| crystal | symmetry | system | method | remark | (1−/0) acceptor level above the valence band [eV] |
|---|---|---|---|---|---|
| CdSiAsP | I212121, #24 | indium substituting for silicon (In_Si) | ML-r2SCAN with HSE06 band edges | further charges may be stable | 0.0 |